Surrogate-model predictions

crystal, functional, remark, ideal work of separation [J/m²]
P4/mmm MnAl(001) on P4/mmm BaNb4O6(001), surrogate r²SCAN+rVV10, -, 1.86
indium monoselenide (0001) (P6̄m2)/hexagonal potassium bismuthide (0001) junction, surrogate r²SCAN+rVV10, -, 0.35
α-Ta(111)/cubic Laves phase NdMg₂(111) junction, surrogate r²SCAN+rVV10, -, 3.04
cubic indium oxide (100)/tetragonal barium trisulfide (001) junction, surrogate r²SCAN+rVV10, -, 1.15
tetragonal yttrium disilicide (103)/rhombohedral Ti₅Al₂C₃(0001) junction, surrogate r²SCAN+rVV10, -, 3.6
trigonal Ag₂BaS₂(101̄1)/hexagonal tungsten disulfide (0001) junction, surrogate r²SCAN+rVV10, -, 0.45
Cu₃Au(111)–titanium carbide (001) (rock salt structure) interface, surrogate r²SCAN+rVV10, "this method has passed no lab check, and failed one on pairs that react", 2.14
P63/mmc NiAs(10-11) on Cmcm TiSi2(010), surrogate r²SCAN+rVV10, -, 3.38
I-4 Ni3P(110) on P-6m2 TaN(10-10), surrogate r²SCAN+rVV10, -, 1.66
cubic Laves phase ScNi₂(111)/bct indium(101) junction, surrogate r²SCAN+rVV10, -, 2.67
C2/m Ni3Sn4(100) on Pm-3m K3OI(100), surrogate r²SCAN+rVV10, this method failed a lab check: work of separation, 1.69
P63/mmc Ti2AlN(0001) on I4/mmm Hf3Te2(001), surrogate r²SCAN+rVV10, -, 2.13